These notes report only estimates from a machine-learned model of what the named methods would give, not calculations or measurements. Some random noise has been added.

Modelling the vacancy-dopant cluster In3ZnV in diamond-cubic Ge (Fd-3m) (remark: all defects neutral) with ML-estimated hybrid DFT (HSE06), one finds that the cumulative binding energy is 4.2 eV.
Modelling the dopant-decorated vacancy SiV in diamond-cubic Ge (Fd-3m) after capturing an interstitial oxygen atom (remark: all defects neutral) with ML-estimated hybrid DFT (HSE06), one finds that the stepwise interstitial binding energy is 2.7 eV.
Result for In on Ge's site next to interstitial Fe in diamond-cubic Ge (Fd-3m), ML-estimated hybrid DFT (HSE06) level, complex binding energy for neutral pair from neutral constituents (positive = bound): about 0.90 eV.
Modelling the P-F pair (P_Ge–F_i) in zinc-blende Si0.5Ge0.5 (F-43m, no. 216, modeled as an ordered alloy) with ML-estimated hybrid DFT (HSE06), one finds that the Eb for neutral defects (> 0 is attractive) is 1.6 eV.
The ML-estimated hybrid DFT (HSE06) number for the complex binding energy (> 0 is attractive) for neutral pair from neutral constituents of the aluminum–beryllium complex (Al_Si–Be_Si) in silicon is 0.6 eV.
Next is a monovacancy with one B and two N substituted in its first shell in diamond-cubic Ge (Fd-3m), where ML-estimated hybrid DFT (HSE06) puts the total neutral-cluster binding energy at 3.76 eV.
ML-estimated hybrid DFT (HSE06) predicts the interstitial trapping energy (energy before capture minus energy after, neutral charge states throughout) for the complex formed when one titanium atom in an interstitial position joins a dopant-vacancy complex of composition Sn3V in diamond cubic Si (Fd-3m) to be 1.7 eV.
Property: Eb (neutral pair from neutral constituents, positive if bound); system: the complex formed by interstitial aluminum and gold at a substitutional site (Alᵢ–Au_Si) in elemental silicon; ML-estimated hybrid DFT (HSE06) value: 2.0 eV.
The ML-estimated hybrid DFT (HSE06) number for the overall cluster binding energy (all species neutral, positive when more stable than the fully separated parts) of the dopant-decorated vacancy Al2SV in elemental silicon-I is 5.2 eV.
Our ML-estimated hybrid DFT (HSE06) estimate of the binding energy of the complex (positive if bound) for neutral pair from neutral constituents for a Cr–S defect pair (Cr_Ge–S_Ge) in zincblende SiGe (alloy in an ordered configuration) is 1.35 eV.
ML-estimated hybrid DFT (HSE06) | an Y_Ge-Pd_Ge pair in zinc-blende SiGe (chemically ordered alloy) | E_b (neutral pair from neutral constituents, energy cost of separating the pair) | about 1.3 eV
For a nearest-neighbor Zr_Ge–Ag_Ge pair in diamond-cubic Ge, the ML-estimated hybrid DFT (HSE06) E_bind (neutral pair from neutral constituents, isolated defects minus complex) is about 1.4 eV.
The interstitial detachment energy (cost of moving the added interstitial far from the cluster, all species neutral) for the vacancy-dopant cluster Bi3V in diamond cubic Si (Fd-3m) after capturing interstitial tantalum, according to ML-estimated hybrid DFT (HSE06), is 1.4 eV.
The ML-estimated hybrid DFT (HSE06) functional places the association energy for neutral defects (energy released on pairing) for a defect pair of a vacant Si site and S in an interstitial position (Va_Si–S_i) in zincblende Si0.5Ge0.5 (an ordered alloy) at 3.2 eV.
We consider the Y-F pair (Y(Si)–F(i)) in zincblende Si0.5Ge0.5 (ordered mixed crystal), for which the ML-estimated hybrid DFT (HSE06) pairing energy (neutral pair from neutral constituents, positive if bound) is 1.54 eV.
Next is diamond cubic Si (Fd-3m) containing an interstitial hafnium atom attached to the Sb4V cluster, where ML-estimated hybrid DFT (HSE06) puts the incremental binding energy (separate cluster and interstitial minus the combined complex, all neutral) at about 1.3 eV.
